Estimated by a model fitted to DFT

Task: estimate the surrogate HSE06 result for B on C's site next to interstitial Cl in C in Fd-3m (remark: shallow levels aren't counted).
Answer: transition level below conduction band (0/-1) 1.01 eV

Task: estimate the ML-predicted HSE06 result for the $\mathrm{Ga_{Ge}}$–$\mathrm{H_{i}}$ complex in zincblende Si$_{0.5}$Ge$_{0.5}$ (ordered alloy) (remark: shallow levels aren't counted).
Answer: transition level above valence band (0/-2) 1.04 eV

Q: What does ML-HSE06 give for the $\mathrm{Ge_{Cu}}$–$\mathrm{V_{O}}$ complex in cuprite Cu$_{2}$O (remark: shallow levels aren't counted)?
A: The transition level above valence band (0/-1) is 1.72 eV.

Task: estimate the ML-predicted HSE06 result for the $\mathrm{In_{Hf}}$–$\mathrm{Li_{i}}$ complex in ordered Hf$_{0.5}$Zr$_{0.5}$O$_{2}$ in Pc (ordered alloy) (remark: shallow levels aren't counted).
Answer: transition level below conduction band (0/-2) 0.25 eV

Task: estimate the estimated HSE06 result for interstitial Co next to interstitial Mn in diamond cubic Si in Fd-3m (remark: shallow levels aren't counted).
Answer: transition level above valence band (+1/0) 0.81 eV

Q: What does surrogate HSE06 give for the $\mathrm{Ga_{Si}}$–$\mathrm{Zr_{Si}}$ complex in β-Si$_{3}$N$_{4}$?
A: The binding energy (positive if they attract) (Fermi level at mid-gap) is -0.03 eV.

Task: estimate the ML-estimated HSE06 result for the $\mathrm{In_{Sn}}$–$\mathrm{Sc_{Sn}}$ complex in rutile SnO$_{2}$.
Answer: binding energy (positive if they attract) (In_Sn(0) + Sc_Sn(0) → In_Sn–Sc_Sn(0)) 0.73 eV

Q: What does surrogate HSE06 give for the $\mathrm{Cu_{i}}$–$\mathrm{K_{i}}$ complex in α-quartz SiO$_{2}$ (remark: shallow levels aren't counted)?
A: The transition level above valence band (+2/0) is 4.43 eV.

Task: estimate the ML-predicted HSE06 result for the $\mathrm{Ga_{Hf}}$–$\mathrm{Ga_{Hf}}$ complex in HfSiO$_{4}$ in I4$_{1}$/amd.
Answer: binding energy (positive if they attract) (Ga_Hf(0) + Ga_Hf(0) → Ga_Hf–Ga_Hf(0)) 0.83 eV

Task: estimate the surrogate HSE06 result for the $\mathrm{Al_{W}}$–$\mathrm{Ni_{i}}$ complex in 2H-WS$_{2}$ in P6$_{3}$/mmc.
Answer: binding energy (positive if they attract) (Al_W(-2) + Ni_i(+1) → Al_W–Ni_i(-1)) 1.45 eV

Task: estimate the ML-r²SCAN result for vacancy-mediated Cl diffusion on the O sublattice in zircon-type ZrSiO$_{4}$ (3+ charge state).
Answer: migration barrier 2.69 eV

Task: estimate the surrogate HSE06 result for the $\mathrm{Sb_{In}}$–$\mathrm{Zn_{i}}$ complex in ZnGaInO$_{4}$ in P2/m (ordered alloy).
Answer: binding energy (positive if they attract) (Sb_In(+2) + Zn_i(0) → Sb_In–Zn_i(+2)) 0.27 eV

Task: estimate the ML-HSE06 result for the $\mathrm{Y_{Sn}}$–$\mathrm{Zn_{Sn}}$ complex in alpha-SnO.
Answer: binding energy (positive if they attract) (Y_Sn(+1) + Zn_Sn(-2) → Y_Sn–Zn_Sn(-1)) 0.61 eV

Q: What does ML-HSE06 give for interstitial F next to interstitial K in 3C-SiC in F-43m (remark: shallow levels aren't counted)?
A: The transition level above valence band (+2/0) is 0.42 eV.

Task: estimate the ML-estimated HSE06 result for the $\mathrm{Nb_{Ga}}$–$\mathrm{V_{P}}$ complex in GaP.
Answer: binding energy (positive if they attract) (Nb_Ga(-1) + v_P(-1) → Nb_Ga–v_P(-2)) 1.59 eV

Task: estimate the surrogate HSE06 result for the $\mathrm{Co_{i}}$–$\mathrm{K_{i}}$ complex in monoclinic HfO$_{2}$ in P2$_{1}$/c (remark: shallow levels aren't counted).
Answer: transition level above valence band (0/-2) 5.64 eV

Q: What does estimated HSE06 give for the $\mathrm{Lu_{W}}$–$\mathrm{P_{Se}}$ complex in 2H-WSe$_{2}$ (remark: shallow levels aren't counted)?
A: The transition level above valence band (0/-1) is 0.66 eV.

Q: What does estimated HSE06 give for the $\mathrm{Ca_{Ga}}$–$\mathrm{F_{i}}$ complex in beta-Ga$_{2}$O$_{3}$?
A: The binding energy (positive if they attract) (Ca_Ga(0) + F_i(+1) → Ca_Ga–F_i(+1)) is 1.03 eV.

Task: estimate the surrogate HSE06 result for Mo migration by the vacancy mechanism in AlN in P63mc (wurtzite, on Al's site, paired with a vacancy of Al, charge 0).
Answer: migration barrier 3.16 eV

Task: estimate the ML-estimated HSE06 result for the $\mathrm{Mn_{Zn}}$–$\mathrm{Zn_{i}}$ complex in ZnO.
Answer: binding energy (positive if they attract) (between neutral defects) 1.11 eV

Q: What does ML-predicted HSE06 give for the $\mathrm{P_{Ti}}$–$\mathrm{Re_{Ti}}$ complex in rutile TiO$_{2}$ in P4$_{2}$/mnm (remark: shallow levels aren't counted)?
A: The transition level above valence band (+2/+1) is 2.92 eV.

Q: What does surrogate r²SCAN give for Pd interstitial migration in fluorite-type CaF$_{2}$ (neutral charge state)?
A: The migration barrier is 0.8 eV.

Q: What does ML-predicted HSE06 give for the $\mathrm{Mo_{Ga}}$–$\mathrm{Ta_{Ga}}$ complex in GaAs?
A: The binding energy (positive if they attract) (between neutral defects) is 0.4 eV.

Task: estimate the ML-predicted HSE06 result for the $\mathrm{Cd_{La}}$–$\mathrm{Be_{i}}$ complex in rhombohedral perovskite AlLaO$_{3}$ (remark: shallow levels aren't counted).
Answer: transition level below conduction band (+3/+2) 5.33 eV